Formula	Symmetry	Case	Method	Remark	Ionization potential (IP) [eV]
GaPO4 (gallium phosphate)	No. 82	(100) face, from the bulk band edges	ML-r²SCAN	-	10.2
Rb4Nd3YW8O32(100) surface	No. 15	from the bulk band edges	ML-HSE	4f levels left out	6.3